{"compound": "monoclinic Ge₂K₂NbO₁₀Ta", "space_group": "Pc", "system": "W atom occupying a Ta lattice site (W_Ta)", "method": "ML-r2SCAN with HSE06 band edges", "remark": "further charges may be stable", "(+/0) defect level above the top of the valence band [eV]": 3.91}
{"compound": "B7H5O2Cl", "space_group": "Imm2", "method": "ML-hybrid DFT (HSE06)", "predicted VBM–CBM gap [eV]": 5.32}
{"compound": "Au₃Cu/BeTe(001) contact", "method": "ML-DFT (r2SCAN)", "interfacial energy [J m-2]": 0.71}
{"compound": "hexagonal ordered Zr₀.₇₅Ti₀.₂₅Te", "space_group": "P6̄m2", "method": "ML-DFT (r2SCAN)", "bare plasma frequency ωpl [eV]": 1.35}